* ErAu/ZnO (0001): ML-DFT-r2SCAN areal energy density of the interface -4.26 J/m2
* Lu3MgAlS7 in P63: ML-DFT-HSE06 electronic part of the relative permittivity (ε_el) 5.67
* Na6In4GaFeO12 in Pna21: ML-DFT-HSE06 estimated band gap E_g 3.12 eV
* CoSn(BO3)2 in R-3: ML-r2SCAN+U+rVV10 effective mass of electrons 0.75 m₀
* amorphous Ti0.9La0.1O1.95 on monolayer WS2: ML-r2SCAN with hybrid band edges (remark: a learned potential made the glass; this method failed a lab check) conduction band discontinuity (Ti0.9La0.1O1.95 relative to WS2) 0.28 eV
* Cd2Zn3Se5 in I-4m2: ML-DFT-r2SCAN electronic contribution to the dielectric constant from r2SCAN 6.47
* (102) Ni4SeS3 surface in Pbcm: ML-DFT-r2SCAN vacuum work function 5.38 eV
* amorphous Ta75Si19Y6 oxide: ML-r2SCAN+rVV10 (remark: a learned potential made the glass) formation energy per atom -3.06 eV atom⁻¹